Estimated by a model fitted to DFT

ML-predicted HSE06 hybrid DFT run on monoclinic Ga2O3, pair made of fluorine in an interstitial position and a zirconium atom occupying a gallium lattice site (remark: shallow levels aren't counted) finished: transition level below conduction band (+1/0) = 3.35 eV
ML-HSE06 hybrid DFT run on zircon (ZrSiO4), pair made of a lithium atom occupying a silicon lattice site and a germanium atom occupying a silicon lattice site (remark: shallow levels aren't counted) finished: transition level below conduction band (+1/0) = 5.39 eV
ML-predicted HSE06 hybrid DFT run on cubic InP in #216, pair made of a molybdenum atom occupying an indium lattice site and a gallium atom occupying an indium lattice site (remark: shallow levels aren't counted) finished: transition level below conduction band (+3/+2) = 1.13 eV
ML-predicted HSE06 hybrid DFT run on Si2N2O in #36, pair made of iron in an interstitial position and an oxygen vacancy defect (remark: shallow levels aren't counted) finished: transition level below conduction band (+1/0) = 3.48 eV
ML-HSE06 hybrid DFT run on B1 MgO, pair made of a magnesium-on-oxygen antisite and a lutetium atom occupying a magnesium lattice site (remark: shallow levels aren't counted) finished: transition level below conduction band (+3/+1) = 3.15 eV
ML-predicted HSE06 hybrid DFT run on wurtzite GaN in #186, pair made of manganese in an interstitial position and a chlorine atom occupying a nitrogen lattice site (remark: shallow levels aren't counted) finished: transition level below conduction band (+3/+2) = 1.99 eV
ML-predicted HSE06 hybrid DFT run on 4H-SiC, pair made of a titanium atom occupying a silicon lattice site and a platinum atom occupying a carbon lattice site (remark: shallow levels aren't counted) finished: transition level below conduction band (+2/+1) = 2.4 eV
estimated HSE06 hybrid DFT run on bixbyite In2O3 in Ia-3, Al on In's site next to Mo on In's site (remark: shallow levels aren't counted) finished: transition level below conduction band (+2/+1) = 0.17 eV